Estimates, from a fitted model

Columns: ML-estimated incompressibility [GPa]; ML-estimated Debye temperature [K]; ML-estimated highest Γ-point phonon frequency [THz]
CaMn3O7 = 100, 492, 22.0
Ti0.8V0.2 = 110, 294, 8.34
CaFe2HgO5 = 140, 382, 20.7
LiCr5Bi2Te2S9 = 58, 268, 11.5
Mg0.35Be0.65Te = 52, 265, 13.9
Li3Nb0.96Y0.04O4 (I-43m, cubic) = 100, 576, 24.3
YOs3B = 260, 318, 16.5
B5Rh4 = 260, 519, 21.3
Ag2S0.94Se0.06 (P21/c, monoclinic) = 59, 146, 8.76
NbAsO = 190, 422, 15.7
IrSiO4 = 230, 519, 29.2
BaGdGaCu3O7 (P63mc, hexagonal) = 110, 364, 21.3
Ca0.98Sr0.02CO3 = 70, 493, 45.7
Co4In12Tb = 80, 266, 7.19
Ba2NiSeO6 = 90, 351, 23.6
AlAgHg = 90, 209, 7.46